Neural-network predictions for possibly hypothetical materials (not calculations).

With ML-r2SCAN, we obtain for TaAuRhPt (space group I-4m2) an interband ε2 (1.5 eV) of 22.9.
With ML-r2SCAN, we obtain for Ca2La2CuSn3Ir2 (space group C2/c) an interband ε2 (1.5 eV) of 19.6.
Calculations on YZn3Ga2 (space group Immm) with ML-r2SCAN yield an interband ε2 (1.5 eV) of 39.0.
With ML-r2SCAN, we obtain for Sr2Ag4PdGa3 (space group P-4m2) an interband ε2 (1.5 eV) of 17.0.
Calculations on La2AlCu6Ni10 (space group P-1) with ML-r2SCAN yield an interband ε2 (1.5 eV) of 29.9.
With ML-r2SCAN, we obtain for SrSc3Zr2N6 (space group C2/m) an interband ε2 (1.5 eV) of 0.412.
With ML-r2SCAN+U, we obtain for V2O3F (space group Imma) an interband ε2 (1.5 eV) of 3.99.
Calculations on Ba5Ca5Mg10Sn2 (space group P-6m2) with ML-r2SCAN yield an interband ε2 (1.5 eV) of 17.8.
Calculations on P2Au6Ag (space group P-3m1) with ML-r2SCAN yield an interband ε2 (1.5 eV) of 22.8.
Calculations on Y3In15Ni2Ge (space group P4/mmm) with ML-r2SCAN yield an interband ε2 (1.5 eV) of 38.4.
Calculations on ScAg5 (space group F-43m) with ML-r2SCAN yield an interband ε2 (1.5 eV) of 20.2.
Calculations on Sr2MgSb4Sn3 (space group P-4m2) with ML-r2SCAN yield an interband ε2 (1.5 eV) of 10.8.
With ML-r2SCAN+rVV10, we obtain for ThAgSb2Au2 (space group P3m1) an interband ε2 (1.5 eV) of 27.3.
Calculations on BaPd2Ge (space group Pmmn) with ML-r2SCAN yield an interband ε2 (1.5 eV) of 18.3.
Calculations on ThMoB3 (space group P2_1/m) with ML-r2SCAN yield an interband ε2 (1.5 eV) of 26.7.
With ML-r2SCAN, we obtain for Pd2PtGa2 (space group Cmc2_1) an interband ε2 (1.5 eV) of 22.0.
Calculations on Ce3In (space group P6_3/mmc) with ML-r2SCAN yield an interband ε2 (1.5 eV) of 33.4.
With ML-r2SCAN, we obtain for Ba2Rh3FeGa4 (space group P-4m2) an interband ε2 (1.5 eV) of 25.4.
Calculations on Zr2Pd (space group Cmcm) with ML-r2SCAN yield an interband ε2 (1.5 eV) of 33.9.
Calculations on TiCoAl5 (space group P4/mmm) with ML-r2SCAN yield an interband ε2 (1.5 eV) of 19.5.
Calculations on NaSn2 (space group Fd-3m) with ML-r2SCAN yield an interband ε2 (1.5 eV) of 17.1.
With ML-r2SCAN, we obtain for Ba5In5Al (space group P-6m2) an interband ε2 (1.5 eV) of 25.1.
With ML-r2SCAN, we obtain for LaIrZn6 (space group P4/mmm) an interband ε2 (1.5 eV) of 25.1.
With ML-r2SCAN, we obtain for Sr3Ti6Ga4Cu3Sn9 (space group P-3m1) an interband ε2 (1.5 eV) of 22.7.